Approximate values from a learned model for known or invented materials

crystalline TaVC2 on amorphous HfO2 with 7 O/nm² between them was studied in ML-DFT (r2SCAN) (remark: a learned potential made the glass), where its work of separation with slabs frozen at the interface geometry equals 2.89 J/m2.

Within ML-DFT (r2SCAN), YNi on amorphous SiO2 (remark: a learned potential made the glass) is found to have a work of separation with slabs frozen at the interface geometry of 2.29 J/m2.

crystalline Ti3AlN4 on amorphous Al2O3 with 7 O/nm² between them was studied in ML-DFT (r2SCAN) (remark: a learned potential made the glass), where its work of separation with slabs frozen at the interface geometry equals 4.42 J/m2.

largely disordered AlCa on amorphous SiO2 was studied in ML-DFT (r2SCAN) (remark: a learned potential made the glass), where its work of separation with slabs frozen at the interface geometry equals 2.62 J/m2.

Within ML-DFT (r2SCAN), In₃V on an amorphous Al₂O₃ substrate (remark: a learned potential made the glass) is found to have a work of separation with slabs frozen at the interface geometry of 0.52 J/m2.

Sc3Au on amorphous HfSiO4 was studied in ML-DFT (r2SCAN) (remark: a learned potential made the glass), where its work of separation with slabs frozen at the interface geometry equals 3.14 J/m2.

crystalline Cd on amorphous HfSiO4 with 2 O/nm² between them was studied in ML-DFT (r2SCAN) (remark: a learned potential made the glass), where its work of separation with slabs frozen at the interface geometry equals 1.41 J/m2.

Pb₃W on an amorphous Al₂O₃ substrate, interfacial oxygen 4.5 nm⁻² was studied in ML-DFT (r2SCAN) (remark: a learned potential made the glass), where its work of separation with slabs frozen at the interface geometry equals 1.70 J/m2.